Q: What does ML-r²SCAN give for Na3BaTa4O12 (Im-3)?
A: The estimated energy gap is 0.0 eV.

Task: estimate the ML-r²SCAN result for the palladium–tin anti-site defect pair in ZrPd4Sn (F-43m) (charge: 0).
Answer: formation energy of a pair of neighbouring anti-site defects 0.7 eV

Task: estimate the ML-r2SCAN+rVV10 result for amorphous Al34Mg30Hf23Y13 oxide (remark: a learned potential made the glass).
Answer: dens. 5.3 g/cm3

Task: estimate the ML-r2SCAN+U result for SrLaTaVO6 (P1).
Answer: CBM effective mass 2.4 m_0

Q: What does ML-r²SCAN give for VAu2(100) (Immm)?
A: The workfunction is 4.6 eV.

Task: estimate the ML-r²SCAN result for amorphous Ge86Al8In6 oxide (remark: a learned potential made the glass).
Answer: static k value 6.4

Q: What does ML-r2SCAN+U give for Mn2Ti3HfO12 (P21)?
A: The bulk modulus is 216 GPa.

Task: estimate the ML-r2SCAN with HSE06 band edges result for an aluminum atom occupying a zirconium lattice site in CaZrS3 (calcium zirconium sulfide) (Pnma) (under the most favorable growth conditions for the defect) (remark: further charges may be stable).
Answer: E_form (EF at midgap) 1.0 eV

Task: estimate the ML-r2SCAN+rVV10 result for cubic CdTe(110) covered by cubic TmAu(100) (remark: this method failed a lab check).
Answer: work of separation (WoS) 1.8 J/m^2

Q: What does an ML model of a dielectric-dependent hybrid + SOC give for β-Al0.75Ga1.25O3/β-In0.25Ga1.75O3 on β-AlGaO3(010) (remark: this method failed a lab check)?
A: The barrier height for electrons going from β-Al0.75Ga1.25O3 to β-In0.25Ga1.75O3 is -1.1 eV.

Q: What does ML-r2SCAN+rVV10 with HSE06 band edges give for 1L BiOCl on an Au(110) electrode (remark: this method failed a lab check)?
A: The Schottky barrier Φn is -0.1 eV.

Task: estimate the ML-r²SCAN result for Ce2YPaO8 (I-4m2).
Answer: hole effective mass 1.7 m_0

Q: What does ML-r2SCAN+D4 give for La3SmBi4S12 (Pmmm)?
A: The bulk modulus is 68 GPa.

Q: What does ML-r2SCAN+U give for MnVSbO6 (Pbcn)?
A: The estimated energy gap is 1.1 eV.

Task: estimate the ML-r2SCAN+rVV10 with HSE06 band edges result for S vacancy in Bi2SeS2 (R3m) (in the growth that favours it most) (remark: further charges may be stable).
Answer: E_form (EF at midgap) 0.2 eV

Task: estimate the ML-r²SCAN result for Sc4Ta3Al6CoNi7Rh (Pm).
Answer: G-modulus 75 GPa

Q: What does ML-r²SCAN give for a TiZn/amorphous Al2O3 stack (remark: a learned potential made the glass; this method failed a lab check)?
A: The effective gate work function φm,eff is 3.9 eV.

Task: estimate the ML-r2SCAN+rVV10 with HSE06 band edges result for 3C-Ag(111) on top of orthorhombic AgCuS(010) (remark: this method failed a lab check).
Answer: Schottky barrier Φn 0.5 eV

Q: What does ML-r²SCAN give for ZnSc2SnN4(102) (I-42m)?
A: The ionization potential (IP) is 4.3 eV.

Task: estimate the ML-r2SCAN+rVV10 with HSE06 band edges result for marcasite-type OsSb2(110)/pyroxene-type BiGaO3(100).
Answer: barrier height for holes going from OsSb2 to BiGaO3 1.7 eV

Q: What does ML-HSE give for BiRhTi4Sn14O40 (P-1)?
A: The ion-clamped dielectric constant is 4.6.

Task: estimate the ML-r²SCAN result for Zr6Ti6Nb9Pt4Rh5 (R-3m).
Answer: unscreened plasma frequency 2.7 eV

Q: What does ML-r2SCAN+rVV10 give for a dilute Mg solute in Bi (R-3m)?
A: The heat of solution with respect to the pure elemental solute is 0.4 eV.

Q: What does ML-r²SCAN give for a film of W on AlGaN2(0001)?
A: The interfacial energy γ is 2.1 J/m^2.